Sr2FePdO6 in I4/m, (211) surface; ML-RPBE; E_ad of Cl using RPBE -0.29 eV
Sc2NSe4 (111) in Fd-3m; an ML model of the study of adsorption in HSE06 (starting from r2SCAN's structures); HSE06 adsorption energy of OH -0.06 eV
ZrInN (103) in Pnma; ML-BEEF-vdW, on RPBE's structures; CO adsorption energy (BEEF-vdW) -1.00 eV
ZrAs (10-10) in P6_3/mmc; ML-BEEF-vdW, on RPBE's structures; BEEF-vdW hydrogen adsorption energy E_ads -0.63 eV
In2NiO4 (120) in Imma; an ML model of the study of adsorption in HSE06 (starting from r2SCAN+rVV10's structures); adsorption energy E_ads of H at the HSE06 level -1.27 eV
Bi6In5ReSi6 (10-11) in P-3; ML-RPBE; RPBE adsorption energy of CH3 0.65 eV
Ni2Mn5Si (001) in I4/mmm; ML-RPBE; E_ad of H using RPBE -0.43 eV
SnPuO4 (010) in Cmmm; ML-RPBE; E_ad of H using RPBE -0.62 eV
Ca2Sn in Pnma, (001) surface; an ML model of the study of adsorption in HSE06+D4 (starting from r2SCAN's structures); adsorption energy E_ads of CO calculated using HSE06 with the D4 dispersion correction -0.98 eV
LiCu4Ga15As10S10 in P-4, (103) surface; ML-RPBE; E_ad of H using RPBE -0.05 eV
Bi4AsNi7 (0001) in P312; ML-RPBE; RPBE adsorption energy of OH 0.59 eV
Al3CuSc6 (10-1) in C2/m; ML-DFT-r2SCAN; ΔE_NH3* (r2SCAN) -1.26 eV
ThY2Pd5 in I4/mmm, (114) surface; ML-DFT-r2SCAN; C adsorption energy (r2SCAN) 2.74 eV
Ag2Pd6P (100) in Fm-3m; ML-RPBE; E_ad of O using RPBE 1.16 eV
SnCdCaO4 (101) in Imma; ML-RPBE; RPBE adsorption energy of OH 0.97 eV
NdAsO4 (001) in I4_1/a; an ML model of the study of adsorption in HSE06+D4 (starting from r2SCAN's structures); H adsorption energy (HSE06+D4) 0.75 eV
Zr6CN (10-12) in P-31c; ML-DFT-r2SCAN; H adsorption energy (r2SCAN) -1.42 eV
Nb3GeB (010) in Cmcm; ML-DFT-r2SCAN; O adsorption energy (r2SCAN) -2.44 eV
In2Sc3Si15N10 (110) in P4_2/nnm; an ML model of the study of adsorption in HSE06+D4 (starting from r2SCAN's structures); H adsorption energy (HSE06+D4) -1.10 eV
RuScBiO6 (10-10) in P-31c; ML-RPBE; E_ad of N using RPBE 1.89 eV
CoNi2Hf2 (103) in Immm; ML-RPBE; E_ad of H using RPBE -0.65 eV
CrO (010) in Pmmn; an ML model of the study of adsorption in HSE06+D4 (starting from r2SCAN's structures); adsorption energy E_ads of CO calculated using HSE06 with the D4 dispersion correction -0.89 eV
Ac4Ir8Pt2CBr2N8 in P3m1, (0001) surface; an ML model of the study of adsorption in HSE06+D4 (starting from r2SCAN's structures); H adsorption energy (HSE06+D4) -0.79 eV
Ga2Ti2N (10-13) in P6_3/mmc; an ML model of the study of adsorption in HSE06+D4 (starting from r2SCAN+rVV10's structures); adsorption energy E_ads of CO calculated using HSE06 with the D4 dispersion correction -1.60 eV